Machine-learning estimates, not calculations

formula & functional & remark & result \\
\hline
P3121 AlAsO4(01-12) on P2/c MgWO4(010) & ML-predicted r2SCAN+rVV10 & - & work per unit area to separate the interface into two free surfaces 0.97 J/m² \\
rhombohedral MgTiO$_{3}$(10-14) deposited on orthorhombic RbO(001) & ML-predicted r2SCAN+rVV10 & - & work per unit area to separate the interface into two free surfaces 0.36 J/m² \\
orthorhombic YGe$_{3}$(010) deposited on cubic CoGa(110) & ML-predicted r2SCAN+rVV10 & - & work per unit area to separate the interface into two free surfaces 2.84 J/m² \\
P4/mmm TiAl(110) on R-3m LaCuO2(01-12) & ML-predicted r2SCAN+rVV10 & this method failed a lab check: work of separation & work per unit area to separate the interface into two free surfaces 1.75 J/m² \\
P6222 NbGe2(10-10) on F-43m GaAs(110) & ML-predicted r2SCAN+rVV10 & this method failed a lab check: work of separation & work per unit area to separate the interface into two free surfaces 1.49 J/m² \\
hexagonal K$_{3}$Bi(0001) deposited on monoclinic SrAl$_{4}$O$_{7}$(100) & ML-predicted r2SCAN+rVV10 & - & work per unit area to separate the interface into two free surfaces 0.81 J/m² \\
α-Pt$_{2}$Si(100) deposited on hexagonal TiB$_{2}$(10-12) & ML-predicted r2SCAN+rVV10 & - & work per unit area to separate the interface into two free surfaces 3.76 J/m² \\
cubic LaRu$_{2}$(100) deposited on hexagonal MoC(10-11) & ML-predicted r2SCAN+rVV10 & - & work per unit area to separate the interface into two free surfaces 3.71 J/m² \\
face-centered cubic Ni(100) deposited on tetragonal PdS(001) & ML-predicted r2SCAN+rVV10 & this method failed a lab check: work of separation & work per unit area to separate the interface into two free surfaces 2.92 J/m² \\
fcc Au(100) deposited on rhombohedral PdCoO$_{2}$(01-15) & ML-predicted r2SCAN+rVV10 & - & work per unit area to separate the interface into two free surfaces 2.21 J/m² \\
cubic Laves phase YNi$_{2}$(100) deposited on orthorhombic NiGe(001) & ML-predicted r2SCAN+rVV10 & - & work per unit area to separate the interface into two free surfaces 3.19 J/m² \\
orthorhombic antiperovskite Ca$_{3}$AsN(110) deposited on cubic K$_{2}$PdCl$_{6}$(111) & ML-predicted r2SCAN+rVV10 & - & work per unit area to separate the interface into two free surfaces 1.69 J/m² \\
orthorhombic NiSi(011) deposited on Td-WTe$_{2}$(001) & ML-predicted r2SCAN+rVV10 & - & work per unit area to separate the interface into two free surfaces 0.71 J/m² \\
orthorhombic SrNbO$_{3}$(010) deposited on tetragonal BaNb$_{4}$O$_{6}$(001) & ML-predicted r2SCAN+rVV10 & - & work per unit area to separate the interface into two free surfaces 2.95 J/m² \\
face-centered cubic Ag(100) deposited on cubic YPt$_{3}$(111) & ML-predicted r2SCAN+rVV10 & - & work per unit area to separate the interface into two free surfaces 2.57 J/m² \\
P63/mmc Ta2GaC(0001) on I-42m V3S(101) & ML-predicted r2SCAN+rVV10 & - & work per unit area to separate the interface into two free surfaces 4.29 J/m² \\
tetragonal NbAs(001) deposited on orthorhombic Pd$_{7}$Se$_{4}$(010) & ML-predicted r2SCAN+rVV10 & - & work per unit area to separate the interface into two free surfaces 3.63 J/m² \\
hexagonal MnBi(10-10) deposited on NaCl-type LaBi(100) & ML-predicted r2SCAN+rVV10 & - & work per unit area to separate the interface into two free surfaces 0.8 J/m² \\
cubic LuPd(110) deposited on trigonal Co$_{2}$AlSi$_{2}$(01-11) & ML-predicted r2SCAN+rVV10 & - & work per unit area to separate the interface into two free surfaces 2.85 J/m² \\
orthorhombic CoAsS(100) deposited on NaCl-type NaH(100) & ML-predicted r2SCAN+rVV10 & - & work per unit area to separate the interface into two free surfaces 0.4 J/m² \\
hexagonal MnBi(10-10) deposited on cubic BaNbO$_{3}$(110) & ML-predicted r2SCAN+rVV10 & - & work per unit area to separate the interface into two free surfaces 1.05 J/m² \\
bcc Na(110) deposited on D022 NbGa$_{3}$(001) & ML-predicted r2SCAN+rVV10 & - & work per unit area to separate the interface into two free surfaces 1.2 J/m² \\
tetragonal NbPd$_{3}$(001) deposited on cubic HoTe(100) & ML-predicted r2SCAN+rVV10 & - & work per unit area to separate the interface into two free surfaces 2.48 J/m² \\
P4/nmm LaCuOSe(101) on Fddd RuGa2(111) & ML-predicted r2SCAN+rVV10 & - & work per unit area to separate the interface into two free surfaces 1.13 J/m² \\
tetragonal MoSi$_{2}$(101) deposited on orthorhombic PbCl$_{2}$(101) & ML-predicted r2SCAN+rVV10 & this method failed a lab check: work of separation & work per unit area to separate the interface into two free surfaces 0.9 J/m² \\
cubic V$_{3}$Si(110) deposited on hexagonal SrPd$_{5}$(0001) & ML-predicted r2SCAN+rVV10 & - & work per unit area to separate the interface into two free surfaces 4.76 J/m² \\
Pd(001) coating on B-terminated ScB$_{2}$(11−21) (aluminium diboride structure) & ML-predicted r2SCAN+rVV10 & this method has passed no lab check, and failed one on pairs that react & reversible work per unit area to separate the interface into two free surfaces 4.27 J/m² \\
P-3m1 Ni2In3(10-10) on P63/mmc Ti(0001) & ML-predicted r2SCAN+rVV10 & - & work per unit area to separate the interface into two free surfaces 3.86 J/m² \\
hexagonal Re(10-10) deposited on orthorhombic VB(111) & ML-predicted r2SCAN+rVV10 & - & work per unit area to separate the interface into two free surfaces 5.22 J/m² \\
I-42d CuGaS2(110) on R-3c InF3(10-14) & ML-predicted r2SCAN+rVV10 & - & work per unit area to separate the interface into two free surfaces 1.08 J/m² \\
Fm-3m Cs2PtCl6(110) on P-4m2 AlInAs2(100) [zincblende (110)] & ML-predicted r2SCAN+rVV10 & - & work per unit area to separate the interface into two free surfaces 0.32 J/m² \\
cubic TiIr$_{3}$(111) deposited on perovskite YScO$_{3}$(110) & ML-predicted r2SCAN+rVV10 & this method failed a lab check: work of separation & work per unit area to separate the interface into two free surfaces 2.04 J/m² \\